- tetragonal Tl₂Au (space group I4/mcm): ML-r2SCAN E_f -0.06 eV atom⁻¹
- monoclinic VNa₂F₅ (space group P2₁/c): ML-r2SCAN+rVV10 mh* 34 m₀
- hexagonal Ir₆Mg₇Si₈ (space group P6/m): ML-r2SCAN bulk modulus 143 GPa
- Ca (space group Im-3m), dilute Al solute: ML-r2SCAN impurity solution energy relative to its pure element 0.03 eV